A fitted model's guesses for known or invented materials (not simulated directly)

compound, symmetry, case, method, remark, result
PbBiSbO6, P-31c, -, ML-r²SCAN, -, enthalpy of formation -1.29 eV per atom
Y3GeTe2, P-6m2, -, ML-r2SCAN+rVV10, -, shear modulus 42.0 GPa
TiCoPt2, I4/mmm, -, ML-r²SCAN, -, bulk modulus B 226 GPa
Li3AsO3, I-43m, Li vacancy, ML-r2SCAN with HSE06 band edges, further charges may be stable, charge-state transition level (0/−) referenced to the VBM 1.42 eV